These calculated values have been blurred a little, so none is exact

At the approximate DFT-HSE06 level, the P–Zn complex (P_In–Zn_In) in indium phosphide (InP) shows a binding energy (positive if they attract) (P_In(0) + Zn_In(-1) → P_In–Zn_In(-1)) of 0.19 eV. According to approximate DFT-r2SCAN, Vac_O-mediated Cl_O diffusion in magnesium oxide (MgO) (+3 charge state) has a migration barrier (in all three dimensions) of 2.53 eV. At the approximate DFT-HSE06 level, the N–vacancy complex (N_O–Vac_O) in alpha-aluminum oxide shows a binding energy (positive if they attract) (N_O(0) + v_O(+2) → N_O–v_O(+2)) of 0.17 eV. According to approximate DFT-HSE06, the Be–vacancy complex (Be_Al–Vac_Al) in aluminum arsenide (AlAs) (remark: the host may rearrange around Be_Al–v_Al(0); Be_Al–v_Al can rearrange into a lower defect; v_Al can rearrange into a lower defect) has a binding energy (positive if they attract) (between neutral defects) of 1.48 eV. According to approximate DFT-HSE06, the Hf–Hf complex (Hf_Zr–Hf_Zr) in monoclinic zirconium dioxide has a binding energy (positive if they attract) (Fermi level at the conduction band's bottom) of 0.15 eV. According to approximate DFT-HSE06, Be on B's site next to Si on B's site in h-BN [P63/mmc] has a binding energy (positive if they attract) (Be_B(-1) + Si_B(+1) → Be_B–Si_B(0)) of 1.08 eV. According to approximate DFT-r2SCAN, diffusion of interstitial Ca in orthorhombic hafnia (HfO2) [Pca2_1] (polar orthorhombic, +2 charge state) (remark: r2SCAN's barrier changed by +0.47 eV from the smaller supercell to the larger, so it may not be converged in the cell's size) has a migration barrier (along [0 0 1]) of 2.82 eV. According to approximate DFT-HSE06, O-site N (N_O) in α-quartz silica [P3_221] has a transition level above valence band (0/-1) of 3.65 eV.